Values estimated by a neural network for materials that may not exist.

Al16SnGa15 (I-43m); ML-r2SCAN, quasi-harmonic to first order; average linear CTE at room temperature (r2SCAN) 19 ppm/°C